P2Se [P3]
functional: ML-r²SCAN
average linear thermal expansion coefficient at 300 K: 16.6 ppm/K

Ti4Zn5O13 [I-42d], O self-interstitial (O_i)
functional: ML-HSE06
remark: further charges may be stable
donor level (1+/0) above E_v: 0.99 eV

Y2C3(100)/MoP2(010) interface
functional: ML-r²SCAN+rVV10
remark: this method failed a lab check
ideal work of separation: 1.85 J m⁻²

V4Ru2Rh7Pt7 [I-4m2]
functional: ML-r²SCAN
shear modulus μ: 143 GPa

BaV2F12 [C2]
functional: ML-r²SCAN+rVV10
CBM effective mass: 25.9 m0

Ca3MgSnTe5(11-20) [R3m], from the bulk band edges
functional: ML-r²SCAN
valence band maximum below the vacuum level: 4.27 eV

Y2Mo3O12 [P21/c], Y vacancy, in the growth that favours it most
functional: ML-r²SCAN with HSE06 band edges
remark: further charges may be stable
defect formation energy at mid-gap: 4.63 eV

Cu3GaO3(015) [Immm], from the bulk band edges
functional: ML-HSE06
valence band maximum below the vacuum level: 5.54 eV

LiSrYbAlSbSe2 [P63/mmc], neutral vacant Se site (VSe), in the selenium-rich limit
functional: ML-r²SCAN
ΔE_f: 5.15 eV

GaP0.25Sb0.75/AlSb on InP(001)
functional: ML-HSE06 with spin–orbit coupling
remark: this method failed a lab check
ΔE_v (GaP0.25Sb0.75 relative to AlSb): 0.15 eV

Nb(110) on LiNbO3(11−20) (lithium niobate structure)
functional: ML-r²SCAN+rVV10
remark: this method failed a lab check
ideal work of separation: 2.51 J m⁻²

Mg7Ta24Cr2Sn [P-62m]
functional: ML-r²SCAN
bulk modulus: 142 GPa

amorphous Si43S27Ti23Nb7 oxide
functional: ML-r²SCAN with HSE06's shift
remark: a learned potential made the glass; this method failed a lab check
estimated Tauc band gap: 4.34 eV

La2PdAu3In4 [P-4m2]
functional: ML-PBEsol
resistivity ρ at 300 K: 36.6 micro-ohm cm

amorphous Si0.95B0.05O0.99N0.66
functional: ML-r²SCAN+rVV10
remark: a learned potential made the glass
formation energy: -2.07 eV/atom

Ba2CaBN3 [P4/mmm]
functional: ML-r²SCAN
remark: without LO-TO splitting
maximum zone-center phonon frequency (no LO-TO splitting): 1667 cm⁻¹

InAs(110)/LaP(100) heterojunction
functional: ML-r²SCAN+rVV10 with HSE06 band edges
ΔE_v (InAs relative to LaP): -0.22 eV

CaMgS2 [R-3m]
functional: ML-r²SCAN
shear modulus μ: 46.8 GPa

BaSn0.5Ge0.5O3/KTaO3 on K0.5Na0.5TaO3(001)
functional: an ML model of a dielectric-dependent hybrid with spin–orbit coupling
remark: this method failed a lab check
ΔE_v (BaSn0.5Ge0.5O3 relative to KTaO3): 0.20 eV

GaSb(110)/GaInP2(112) [P-4m2] [zincblende (110)] interface
functional: ML-r²SCAN+rVV10
remark: this method failed a lab check
ideal work of separation: 1.00 J m⁻²

SnSiS4(100) [I-4]
functional: ML-r²SCAN
specific surface energy: 0.41 J m⁻²

Li4Ni(BO3)2 [Pnnm]
functional: ML-HSE06
estimated band-gap energy: 5.20 eV

Mn2Zn11Ga2Au18 [P2/m]
functional: ML-r²SCAN
E_form: -0.20 eV/atom

Ca2Nb2O7(110)/Ag3PS4(100) heterojunction
functional: ML-r²SCAN+rVV10 with HSE06 band edges
ΔE_v (Ca2Nb2O7 relative to Ag3PS4): -0.53 eV

In2O3 [R-3c], Dy on In's site, in the growth that favours it most
functional: ML-r²SCAN with HSE06 band edges
remark: further charges may be stable
defect formation energy at mid-gap: 0.43 eV

Na2ZnSiO4 (sodium zinc orthosilicate) [Pc]
functional: ML-DD-r²SCANH with spin-orbit coupling
estimated band-gap energy: 7.52 eV

SrCoRhGe2 [I-4m2]
functional: ML-r²SCAN
bulk modulus: 79 GPa

amorphous SiO2–HfO2 dielectric stack incorporating a layer of Dy–Tm–O with cation fractions of 75% Dy and 25% Tm
functional: ML-r²SCAN
remark: a learned potential made the glass; this method failed a lab check; the HfO2 is largely crystalline
V_th shift: -0.350 V

C12H10CdN6O3 [P-1]
functional: ML-HSE06
estimated band-gap energy: 3.96 eV

Rh(111) on B-terminated Mo2B(001) (CuAl2 structure)
functional: ML-r²SCAN+rVV10
remark: this method failed a lab check
ideal work of separation: 5.03 J m⁻²

amorphous Ge21Sb8Se71
functional: ML-r²SCAN+D3
remark: a learned potential made the glass
estimated gap without tail states: 1.70 eV

CaSmNiFeO6 [R3]
functional: ML-r²SCAN+U
remark: 4f levels left out
estimated band-gap energy: 0.06 eV